Estimated by a model fitted to DFT

Calculations on fcc Pd (111)/α-Ti3AlC2 (0001) with estimated r²SCAN+rVV10 yield a W_sep of 5.64 J/m^2.
Calculations on C15 YRh2 (111)/hexagonal MoSe2 (0001) with estimated r²SCAN+rVV10 (remark: this method failed a lab check: work of separation) yield a W_sep of 1.56 J/m^2.